A fitted model's guesses for materials that may not exist.

When VLi₄O₄F (Cc) is calculated with ML-r2SCAN, the effective mass of electrons is 13.6 m₀. When C₂H₃CuN₄S (P2₁/c) is calculated with ML-r²SCAN+rVV10, the effective mass of electrons is 4.7 m₀. When BiNd₃O₆ (Pmn2₁) is calculated with ML-r2SCAN, the effective mass of electrons is 1.36 m₀. We ran ML-r2SCAN on celsian (barium aluminosilicate) and found that its effective mass of electrons is 0.48 m₀. When H₁₄Pd₃C₁₆N₁₀O₈ (P3) is calculated with ML-r²SCAN+rVV10, the effective mass of electrons is 7.8 m₀. When C₁₀H₈HgBr₂O₂S₂ (C2/c) is calculated with ML-r²SCAN+rVV10, the effective mass of electrons is 3.0 m₀. When ScK₃Te₃ (C2/m) is calculated with ML-r²SCAN+rVV10, the effective mass of electrons is 3.6 m₀. When K7ScAu2I4Br4 (Immm) is calculated with ML-r²SCAN+rVV10, the effective mass of electrons is 2.11 m₀. We ran ML-r²SCAN+rVV10 on germanium monoselenide (GeSe) (P4/nmm) and found that its effective mass of electrons is 0.178 m₀. We ran ML-r2SCAN on HfPuCa₂N₄ (P1) and found that its effective mass of electrons is 2.32 m₀. We ran ML-r2SCAN on KHgAlF6 (P-31c) and found that its effective mass of electrons is 0.89 m₀. We ran ML-r2SCAN on GaSr₆N₅ (P6₃/mcm) and found that its effective mass of electrons is 0.29 m₀. When TlNa₃F₆ (P2₁/c) is calculated with ML-r²SCAN+rVV10, the effective mass of electrons is 0.83 m₀. We ran ML-r²SCAN+rVV10 on Nb₂SiO₇ (Cmc2₁) and found that its effective mass of electrons is 1.00 m₀. When VGa₂₀Y₁₁O₄₈ (P3̄) is calculated with ML-r2SCAN, the effective mass of electrons is 5.2 m₀. When Au₂PbHgSeS₄ (C2/m) is calculated with ML-r2SCAN, the effective mass of electrons is 0.38 m₀.